According to ML-r²SCAN+rVV10 shifted to the HSE06 gap, Y3TcTeO3F8 (I-42d) has a refractive index for 589 nm light polarised parallel to the c-axis of 2.10.
According to ML-r²SCAN shifted to the HSE06 gap+SOC, TlNbO3 (P-31c) has a refractive index for 589 nm light polarised parallel to the c-axis of 2.36.
At the ML-r²SCAN shifted to the HSE06 gap level, CdSbNbO6 (P-1) shows a refractive index for 589 nm light polarised parallel to the c-axis of 2.08.
According to ML-r²SCAN+U shifted to the HSE06 gap, Ag2NiGaCl7 (Imma) has a refractive index for 589 nm light polarised parallel to the c-axis of 1.92.
At the ML-r²SCAN+rVV10 shifted to the HSE06 gap level, NH4Gd(CO3)(OH)2 (Pnma) shows a refractive index for 589 nm light polarised parallel to the c-axis of 1.63.
At the ML-r²SCAN+U shifted to the HSE06 gap level, CaCdMgF6 (P2/m) shows a refractive index for 589 nm light polarised parallel to the c-axis of 1.45.
According to ML-r²SCAN+rVV10 shifted to the HSE06 gap, Cs5K6Si2Se6O3 (Imm2) has a refractive index for 589 nm light polarised parallel to the c-axis of 1.93.
According to ML-r²SCAN+rVV10 shifted to the HSE06 gap, AgIn4GaSe8 (P-42m) has a refractive index for 589 nm light polarised parallel to the c-axis of 2.98.
According to ML-r²SCAN shifted to the HSE06 gap, BaLiMgSbP2 (C2/m) has a refractive index for 589 nm light polarised parallel to the c-axis of 3.56.
At the ML-r²SCAN shifted to the HSE06 gap level, KNpHfO6 (P-31c) shows a refractive index for 589 nm light polarised parallel to the c-axis of 1.82.
At the ML-r²SCAN+rVV10 shifted to the HSE06 gap level, pentafluorophosphorane (PF5) (Pnma) shows a refractive index for 589 nm light polarised parallel to the c-axis of 1.36.
According to ML-r²SCAN shifted to the HSE06 gap, Rb2TaO2F3 (Pnma) has a refractive index for 589 nm light polarised parallel to the c-axis of 1.66.
According to ML-r²SCAN shifted to the HSE06 gap, Na7GdV7B3O20 (P2_1/c) has a refractive index for 589 nm light polarised parallel to the c-axis of 2.06.
According to ML-r²SCAN shifted to the HSE06 gap, Ca3In4O9 (R32) has a refractive index for 589 nm light polarised parallel to the c-axis of 1.95.
According to ML-r²SCAN+rVV10 shifted to the HSE06 gap, SnRuSe4O12 (Pna2_1) has a refractive index for 589 nm light polarised parallel to the c-axis of 2.06.
According to ML-r²SCAN shifted to the HSE06 gap, Na2Ti4Ge2O11 (C2/m) has a refractive index for 589 nm light polarised parallel to the c-axis of 2.22.